{"formula": "Al2SiAs2Te2", "sg": "P-42m", "xc": "ML-r2SCAN+rVV10", "predicted band gap [eV]": 0.44}
{"formula": "29.9Al2O3-27.6Nb2O5-42.5SiO2 glass (mol%)", "xc": "ML-r²SCAN", "remark": "a learned potential made the glass", "static dielectric constant": 9.4}
{"formula": "Sr6In2Sn3Rh3N2", "sg": "#147", "xc": "ML-r2SCAN+rVV10", "predicted band gap [eV]": 0.00}
{"formula": "In0.3125Ga0.6875As0.25Sb0.75/AlSb heterojunction on a (001) In0.625Al0.375As substrate", "xc": "ML-HSE06+SOC", "remark": "this method failed a lab check", "hole barrier from the first layer into the second [eV]": 0.36}
{"formula": "76.5GeO2-23.5Ta2O5 glass (mol%)", "xc": "ML-HSE", "remark": "a learned potential made the glass", "predicted gap with tail states [eV]": 4.86}
{"formula": "AlRhMoO6", "sg": "P42nm", "case": "at 300 K", "xc": "ML-r2SCAN+U", "isotopically pure lattice thermal conductivity [W/(m K)]": 14.5}
{"formula": "AgTa0.5Nb0.5O3/AgSbO3 on LaAlO3(001)", "xc": "an ML model of a dielectric-dependent hybrid+SOC", "remark": "this method failed a lab check", "electron barrier from the first layer into the second [eV]": -1.56}
{"formula": "Sr3P4", "sg": "Fdd2", "case": "C on P's site, in the growth that favours it most", "xc": "ML-r2SCAN+rVV10 with HSE06 band edges", "remark": "further charges may be stable", "formation energy with Fermi level in mid gap [eV]": 2.69}
{"formula": "ZnMn3Te4", "sg": "#215", "case": "zinc diffusing interstitially, ion charge: 2, path: the easiest", "xc": "ML-r2SCAN+rVV10 on a learned potential's paths", "migration barrier [eV]": 0.50}
{"formula": "KDyS2", "sg": "R-3m", "case": "Mg on Dy's site", "xc": "ML-r2SCAN+rVV10 with HSE06 band edges", "remark": "further charges may be stable; 4f levels left out", "transition level above valence band (+1/0) [eV]": 0.49}
{"formula": "Ba2GeTe2Se2", "sg": "#11", "case": "iron incorporated on the germanium sublattice", "xc": "ML-r2SCAN+rVV10 with HSE06 band edges", "remark": "further charges may be stable", "transition level above valence band (0/-1) [eV]": 0.52}
{"formula": "Hg3S2Cl2", "sg": "#199", "xc": "ML-r2SCAN and r2SCAN+rVV10", "static dielectric constant": 14.7}